Machine-learning estimates, not calculations

{"formula": "monoclinic ZrO2", "sg": "P21/c", "case": "Mo_Zr-Se_O pair", "xc": "surrogate HSE06", "equilibrium binding energy at the conduction band's bottom [eV]": 0.75}